Surrogate-model predictions

At the ML-HSE06 level, the B_Zn-Si_Ga complex in InGaZnO4 [P2/m] (an ordered alloy) shows a complex binding energy, B_Zn(+1) + Si_Ga(+1) → B_Zn–Si_Ga(+2) of -0.1 eV.

According to ML-estimated HSE06, the 1NN complex of the Te_Si substitutional defect with the B-on-Si substitution in 3C-SiC [F-43m] has a binding energy for B_Si(-1) + Te_Si(+2) → B_Si–Te_Si(+1) of 1.05 eV.